Machine-learning estimates, not calculations

Rb2O(111) covered by LaMg3(111); ML-r2SCAN+rVV10 (remark: this method failed a lab check: work of separation); separation work 1.1 J/m^2
P4/mbm V3B2(110) on P63/mmc AlTi4N3(0001); ML-r2SCAN+rVV10; separation work 5.78 J/m^2
Mg2Sn(110) covered by TmAu(100); ML-r2SCAN+rVV10 (remark: this method failed a lab check: work of separation); separation work 1.88 J/m^2
Ag2SO4(001) covered by Ba2PbO4(001); ML-r2SCAN+rVV10; separation work 0.82 J/m^2
WN(10-10) covered by LaCd(111); ML-r2SCAN+rVV10; separation work 2.16 J/m^2
cubic ZnS(100) covered by LiF(100); ML-r2SCAN+rVV10; separation work 0.41 J/m^2
Rb2PtS2(011) covered by Li2Se(111); ML-r2SCAN+rVV10; separation work 0.38 J/m^2
ZnTe(100) covered by Cs2HgO2(001); ML-r2SCAN+rVV10; separation work 0.46 J/m^2
Bi4Te3(10-14) covered by K2O(111); ML-r2SCAN+rVV10; separation work 0.35 J/m^2
P63/mmc NiSb(0001) on Pnma YCrO3(110); ML-r2SCAN+rVV10 (remark: this method failed a lab check: work of separation); separation work 1.87 J/m^2
TbAs(100) covered by ZrSiS(001); ML-r2SCAN+rVV10; separation work 0.61 J/m^2
R-3m Bi2Te3(0001) on P63/mmc WS2(0001); ML-r2SCAN+rVV10; separation work 0.27 J/m^2
Ni3C(10-14) covered by YRh2(111); ML-r2SCAN+rVV10; separation work 4.07 J/m^2
GdNbO4(010) covered by Ag2BaSnSe4(001); ML-r2SCAN+rVV10; separation work 0.51 J/m^2
TmNiSb(110) covered by HoTe(100); ML-r2SCAN+rVV10 (remark: this method failed a lab check: work of separation); separation work 1.43 J/m^2
RhSi(001) with a Cu(001) overlayer; ML-r2SCAN+rVV10 (remark: this method has passed no lab check, and failed one on pairs that react); ideal work of separation (W_sep) 2.86 J/m^2